All values below are estimates from a machine-learned model of what the named method would give, not calculations or measurements. Some random noise has been added.

With the ML-r2SCAN functional, the segregation energy per atom (most stable interface position minus a position inside the semiconductor) for an extra W atom between lattice sites sitting between the YIn (relaxed from COD 1539397) film and the Si(111) surface (remark: an idealized interface) works out to -0.8 eV.
The ML-r2SCAN data give the segregation energy (final minus initial energy as the dopant leaves the semiconductor interior for the best interface site) for the NbGe2 (CrSi2 type)/Si(001) heterointerface hosting Bi occupying one Si site (remark: an idealized interface) as about -1.44 eV.
Estimated best-site segregation energy for one Al atom in an interstitial position at an interface site in the ScZn/Si(001) stack (remark: an idealized interface) (ML-r2SCAN): about -2.9 eV.
The predicted interface segregation energy (referenced to the dopant inside the semiconductor, negative if the best interface site attracts it) for a single Zr interstitial at the Ge(110) face beneath a layer of Mo3Si (A15) (remark: an idealized interface), using ML-r2SCAN, is about -3.5 eV.
We report the ML-r2SCAN energy of segregation (dopant at the optimal interface site minus dopant in the semiconductor) for In on the Si sublattice at the junction of amorphous Y0.9Hf0.1O1.55 and SiGe3(001) (remark: an idealized interface; a learned potential made the glass) as about -0.08 eV.
Question: For the VNi2/Ge(001) heterointerface hosting vanadium at an interstitial site (remark: an idealized interface), what is the segregation energy (minimum dopant energy over interface sites minus its energy within the semiconductor) in ML-r2SCAN? Answer: about -2.4 eV.
For the best-site segregation energy of the amorphous Hf2La2O7/Si(001) interface with a substitutional Sn atom (remark: an idealized interface; a learned potential made the glass), ML-r2SCAN yields -0.4 eV.
